Learned estimates of DFT results for materials that may not exist

Calculations on the Sr₂NiWO₆(010) surface (C2/m, No. 12) (from the bulk band edges) with ML-r²SCAN+U yield an ionization energy of 6.44 eV. Calculations on Zr₂As (P4₂/mnm, No. 136) with ML-GGA-PBEsol yield a ρ(300 K) of 50 μΩ cm. With ML-RPBE, we obtain for the (1112) surface of FePd2Rh9 (I4/mmm) a DFT-RPBE adsorption energy E_ads of H of -0.45 eV. With ML-r²SCAN, we obtain for InSnSbO₆ (P3̄1c, No. 163) (remark: without LO-TO splitting) a top zone-centre optical mode of 712 cm^-1. Calculations on amorphous P2O5 on Si with ML-r²SCAN with hybrid band edges (remark: a learned potential made the glass; this method failed a lab check) yield a conduction band offset (P₂O₅ relative to Si) of 3.93 eV. With ML-r²SCAN+rVV10, we obtain for tetragonal AlGaAs₂(100) [zincblende (110)] covered by hexagonal Hf(101̄1) (remark: this method failed a lab check) a work of separation per unit area of 2.58 J/m2. Calculations on Ca₂InSnIr₂Rh₂ (R3̄m, No. 166) with ML-HSE yield an estimated VBM–CBM gap of 0.00 eV. Calculations on Nb₃Te in contact with β-Ga₂O₃(100) with ML-r²SCAN yield an interfacial energy of -0.72 J/m2. Calculations on PbHfO3/NaTa0.5Sb0.5O3 on CaTiO3(001) with an ML model of a dielectric-dependent hybrid+SOC (remark: this method failed a lab check) yield a hole barrier from PbHfO₃ into NaTa₀.₅Sb₀.₅O₃ of 1.81 eV. With ML-r²SCAN, without spin-orbit coupling, over all directions, we obtain for PrBi7In8O24 (P1) a CBM effective mass of 1.26 m_0. With ML-r²SCAN+rVV10, we obtain for I4/mcm W2B(001) on Ima2 Sr2In2O5(100) (remark: this method failed a lab check) a work of separation per unit area of 3.23 J/m2. Calculations on La₀.₆₇Hf₀.₂₅Al₀.₀₈O₁.₃₉N₀.₁₅ glass with ML-r²SCAN with HSE06's shift (remark: a learned potential made the glass; this method failed a lab check) yield an estimated E_Tauc of 3.94 eV. With ML-r²SCAN+rVV10 with HSE06 band edges, we obtain for NiAl(110)/rutile-structured TiO₂(110) an n-type SBH of 0.35 eV. Calculations on a dilute Ru solute in Bi (Fm-3m) with ML-r²SCAN yield an enthalpy of solution from the pure element of 1.95 eV. With ML-r²SCAN, we obtain for SrAl₂O₄ (Fd3̄m, No. 227) (at 300 kelvin) a phonon thermal conductivity of the isotopically pure crystal of 4.2 W/m-K. Calculations on SiO₂-Na₂O-TeO₂-HfO₂ glass (molar ratio 64.8:9.9:16.5:8.8) with ML-r²SCAN (remark: a learned potential made the glass) yield a static relative permittivity εr of 6.83. With ML-r²SCAN, we obtain for ULaGe (Pnma) an enthalpy of formation of -0.54 eV atom⁻¹. With ML-r²SCAN+rVV10, we obtain for the C₆H₄N₄S₃(001) surface (P2₁/c, No. 14) a surface energy of 0.16 J/m2. Calculations on cubic Ge(111) covered by cubic TiW(111) [bcc (111)] with ML-r²SCAN+rVV10 (remark: this method failed a lab check) yield a work of separation per unit area of 3.80 J/m2. Calculations on Tl₂TcF₆ (P3̄m1, No. 164) with ML-r²SCAN yield an effective hole mass of 20.4 m_0. With ML-r²SCAN, we obtain for TbTiO3Cl (C2/m) an effective hole mass of 3.9 m_0. With ML-r²SCAN+U, we obtain for TiV4S12 (Ccce) a bulk modulus B of 35.9 GPa. Calculations on HoWSe₄Cl (C2/m, No. 12) with ML-HSE yield an electronic dielectric constant of 5.99. Calculations on non-crystalline Pd₇₀Y₁₆B₁₄ with ML-r²SCAN (remark: a learned potential made the glass; the modulus is about 15% above a fully relaxed glass's) yield an E-modulus of 81 GPa.